Properties predicted by machine learning (not first-principles results).

We ran ML-r2SCAN on a learned potential's paths on Fe$_\text{i}$ diffusion in GaFeMo$_2$ [P3m1] (ion charge: 3, path: the easiest) and found that its diffusion energy barrier is 0.54 eV. We ran ML-DFT-r2SCAN on a neutral O vacancy in CoP3O6 [C2/m] (O-rich) and found that its defect formation energy is 3.90 eV. When Cu$_2$Ge [Pnma] is calculated with ML-DFT-r2SCAN, the room-temperature resistivity is 14.4 μΩ-cm. We ran ML-r2SCAN+rVV10 on non-crystalline Te$_{0.88}$Ge$_{0.07}$Se$_{0.05}$ (remark: a learned potential made the glass) and found that its mass density (ρ) is 5.59 g/cc. When lithium beryllium silicate [I$\bar{4}$] is calculated with ML-r2SCAN+rVV10, the bulk modulus B is 122 GPa. When Ti$_2$Fe$_2$IrNiSi$_2$ [P$\bar{4}$m2] is calculated with ML-DFT-r2SCAN, the bulk modulus B is 220 GPa. When single-layer HfS$_2$ on a VN (100) electrode is calculated with ML-r2SCAN+rVV10 with HSE06 band edges (remark: this method failed a lab check), the barrier height Φ$_{Bn}$ is 0.26 eV. When MnCo$_2$SmN [Pn$\bar{3}$] is calculated with ML-DFT-r2SCAN (remark: 4f levels left out), the predicted energy band gap is 0.00 eV.